Q: What does ML-r²SCAN give for Be4C7Si3 in Cmm2, No. 35?
A: The G is 175 GPa.

Task: estimate the ML-r²SCAN+rVV10 result for glassy H28W72 (1.748 g/cc) (remark: a learned potential made the glass).
Answer: modulus of elasticity 184 GPa

Task: estimate the ML-r²SCAN with HSE06 band edges result for diamond(110) contacted by TiRe (remark: this method failed a lab check).
Answer: n-type barrier height 4.38 eV

Q: What does ML-r²SCAN give for melt-quenched amorphous Al58Sn8Ti34 (remark: a learned potential made the glass)?
A: The total dielectric constant (electronic + ionic) is 16.9.